Values estimated by a neural network for real and hypothetical materials (not first-principles results)

At the ML-r2SCAN level, SrCa3CuO5 (P-1) shows a static dielectric constant of 15.2.
At the ML-r2SCAN+rVV10 with HSE06 band edges level, 1L GaTe contacted by Ni (111) (remark: this method failed a lab check) shows an n-type barrier height of 0.70 eV.
At the ML-r2SCAN+rVV10 with HSE06 band edges level, a P6/mmm LaCu2 (10-10)/P63/mmc BN (0001) Schottky contact (remark: this method failed a lab check) shows an n-type barrier height of 1.83 eV.
At the ML-DD-RSH-CAM level, the Mg_In defect in Ag2InAlSe4 (I-4) (remark: further charges may be stable) shows an acceptor ionization energy (1-/0) of 0.16 eV.
According to ML-r2SCAN with HSE06's shift, amorphous Zr84Ge16 oxide (remark: a learned potential made the glass; this method failed a lab check) has a predicted E_Tauc of 5.12 eV.
According to ML-r2SCAN, a neutral O vacancy in CuGeO3 (R-3) (O-rich) has an E_form of 3.42 eV.
At the ML-r2SCAN level, amorphous Si51Y49 oxide (remark: a learned potential made the glass) shows a formation energy per atom of -3.36 eV atom⁻¹.
At the ML-r2SCAN level, Pd2InSb (Amm2) shows a predicted band gap of 0.00 eV.
According to ML-r2SCAN+rVV10 with HSE06 band edges, a P63/mmc PtSb (10-10)/Pbcn MgTe2O5 (001) Schottky contact (remark: this method failed a lab check) has an n-type barrier height of 2.18 eV.
According to ML-r2SCAN with HSE06 band edges, the Cl_O defect in niobium(IV) oxide (NbO2) (P21/c) (remark: further charges may be stable) has a (0/1+) thermodynamic transition level above the valence band edge of 1.05 eV.
According to ML-r2SCAN+U, the Lu6CdSnO12 (01-12) surface (R3) has a VBM depth below vacuum of 5.18 eV.
At the ML-r2SCAN+rVV10 level, the TlUH2Br8 (010) surface (P-1) shows a surface energy γ of 0.14 J/m2.
According to ML-r2SCAN, a-Nb–Si (43 at.% Nb and 57 at.% Si) (remark: a learned potential made the glass) has a material density of 6.13 g/cm³.
At the ML-HSE06 level, the Ti_Y defect in Y2TiO5 (Pnma) (remark: further charges may be stable) shows a (0/1+) thermodynamic transition level above the valence band edge of 3.48 eV.
According to ML-r2SCAN+rVV10, I4/mcm W2B (001) on top of Fm-3m CaS (100) (remark: this method failed a lab check) has a W_sep of 1.40 J/m2.
At the ML-r2SCAN level, the Sc3Si5/diamond (111) contact shows a specific interfacial energy of 2.68 J/m2.